Surrogate-model predictions

At the ML-HSE06 hybrid DFT level, Zr on the Al site adjacent to Be on the Al site in alpha-Al₂O₃ [R3̄c] shows a binding energy (positive if they attract) (between neutral defects) of 5.77 eV.

According to ML-predicted HSE06 hybrid DFT, Ag on Ga's site next to a vacancy of O in β-Ga2O3 [C2/m] (remark: shallow levels aren't counted) has a transition level above valence band (0/-2) of 3.55 eV.

According to surrogate HSE06 hybrid DFT, a native Ga interstitial adjacent to F on the N site in alpha-GaN has a binding energy (positive if they attract) (F_N(+2) + Ga_i(+3) → F_N–Ga_i(+5)) of -2.47 eV.

At the estimated HSE06 hybrid DFT level, F on C's site next to interstitial Ni in 4H-SiC [P63mc] (remark: shallow levels aren't counted) shows a transition level above valence band (+2/+1) of 1.05 eV.

At the estimated HSE06 hybrid DFT level, W on the Zr site adjacent to Ca on the Zr site in monoclinic ZrO₂ [P2₁/c] shows a binding energy (positive if they attract) (Fermi level at mid-gap) of 1.1 eV.

According to surrogate HSE06 hybrid DFT, a native O interstitial adjacent to a Li interstitial defect in baddeleyite-type HfO₂ (remark: shallow levels aren't counted) has a transition level below conduction band (+2/+1) of 5.09 eV.

According to ML-estimated HSE06 hybrid DFT, Mg on the Al site adjacent to As on the N site in w-AlN has a binding energy (positive if they attract) (As_N(+1) + Mg_Al(0) → As_N–Mg_Al(+1)) of 1.61 eV.

At the estimated HSE06 hybrid DFT level, a C interstitial defect adjacent to F on the S site in 2H-MoS₂ (remark: shallow levels aren't counted) shows a transition level above valence band (+1/0) of 0.91 eV.

According to estimated HSE06 hybrid DFT, Cl on O's site next to S on O's site in Cu2O [Pn-3m] has a binding energy (positive if they attract) (between neutral defects) of -0.06 eV.

According to ML-predicted HSE06 hybrid DFT, a Li interstitial defect adjacent to B on the Sn site in rutile SnO₂ [P4₂/mnm] (remark: shallow levels aren't counted) has a transition level above valence band (+1/0) of 0.55 eV.

At the ML-predicted r2SCAN meta-GGA level, vacancy-mediated Zr diffusion on the Zn sublattice in ZnO [P6₃mc] (wurtzite, q = 0) shows a migration barrier of 1.46 eV.

According to ML-predicted r2SCAN meta-GGA, Cr migration by the interstitial mechanism in YF3 [Pnma] (orthorhombic, charge +2) has a migration barrier of 1.54 eV.

At the estimated HSE06 hybrid DFT level, a C interstitial defect adjacent to Mo on the W site in 2H-WSe₂ shows a binding energy (positive if they attract) (Mo_W(0) + C_i(0) → Mo_W–C_i(0)) of 0.19 eV.

According to estimated HSE06 hybrid DFT, a Cl interstitial defect adjacent to Fe on the Zn site in zinc-blende ZnSe [F4̄3m] (remark: shallow levels aren't counted) has a transition level below conduction band (0/-1) of 1.52 eV.

According to surrogate HSE06 hybrid DFT, a H interstitial defect adjacent to S on the O site in wurtzite BeO (remark: shallow levels aren't counted) has a transition level above valence band (+1/-1) of 5.68 eV.

According to ML-HSE06 hybrid DFT, an oxygen divacancy in zircon-type HfSiO₄ has a binding energy (positive if they attract) (v_O(0) + v_O(+2) → v_O–v_O(+2)) of 0.67 eV.

According to ML-predicted HSE06 hybrid DFT, a Mn interstitial defect adjacent to Ge on the Zn site in cubic ZnS (remark: shallow levels aren't counted) has a transition level above valence band (+4/+3) of 0.21 eV.

At the ML-predicted HSE06 hybrid DFT level, a Fe interstitial defect adjacent to a substitutional Pt impurity in diamond cubic Si shows a binding energy (positive if they attract) (Pt_Si(0) + Fe_i(0) → Pt_Si–Fe_i(0)) of 0.99 eV.

According to surrogate HSE06 hybrid DFT, Zn on the La site adjacent to Zn on the Al site in rhombohedral perovskite AlLaO₃ (remark: shallow levels aren't counted) has a transition level above valence band (+1/0) of 0.45 eV.

At the ML-predicted HSE06 hybrid DFT level, Hf on the Si site adjacent to As on the Si site in alpha-quartz SiO₂ shows a binding energy (positive if they attract) (between neutral defects) of 0.35 eV.

At the surrogate HSE06 hybrid DFT level, Y on the Zr site adjacent to Sb on the Zr site in zircon-type ZrSiO₄ shows a binding energy (positive if they attract) (between neutral defects) of 4.6 eV.

At the ML-HSE06 hybrid DFT level, Al on C's site next to interstitial O in C [Fd-3m] (remark: shallow levels aren't counted) shows a transition level above valence band (+1/0) of 1.25 eV.

According to ML-HSE06 hybrid DFT, Zn on the Ca site adjacent to As on the Ca site in fluorite CaF₂ has a binding energy (positive if they attract) (As_Ca(-3) + Zn_Ca(-2) → As_Ca–Zn_Ca(-5)) of -0.22 eV.

At the estimated HSE06 hybrid DFT level, F on the O site adjacent to C on the Y site in C-type Y₂O₃ shows a binding energy (positive if they attract) (C_Y(-3) + F_O(+1) → C_Y–F_O(-2)) of 1.82 eV.

At the ML-HSE06 hybrid DFT level, Sr on the Ge site adjacent to Sn on the Ge site in zinc-blende SiGe [F4̄3m] (compositionally ordered alloy) shows a binding energy (positive if they attract) (between neutral defects) of 0.24 eV.

At the surrogate HSE06 hybrid DFT level, W on the Hf site adjacent to Ti on the Hf site in ZrHfO₄ [Pc] (compositionally ordered alloy) shows a binding energy (positive if they attract) (Ti_Hf(0) + W_Hf(+2) → Ti_Hf–W_Hf(+2)) of 0.28 eV.

At the surrogate HSE06 hybrid DFT level, a Cu interstitial defect adjacent to Li on the Ge site in argutite (GeO₂) shows a binding energy (positive if they attract) (Li_Ge(-3) + Cu_i(+1) → Li_Ge–Cu_i(-2)) of 2.35 eV.

According to estimated HSE06 hybrid DFT, F on O's site next to Se on O's site in MgO [Fm-3m] has a binding energy (positive if they attract) (F_O(+1) + Se_O(+1) → F_O–Se_O(+2)) of -0.18 eV.

According to ML-predicted HSE06 hybrid DFT, Co interstitial migration in GaAs [F4̄3m] (zinc-blende, q = +2) has a migration barrier of 0.62 eV.

According to ML-predicted r2SCAN meta-GGA, H interstitial migration in TiO₂ [P4₂/mnm] (rutile, q = -1) has a migration barrier of 0.72 eV.

According to ML-estimated HSE06 hybrid DFT, N on the O site adjacent to Ge on the La site in A-type La₂O₃ has a binding energy (positive if they attract) (Fermi level at mid-gap) of 0.93 eV.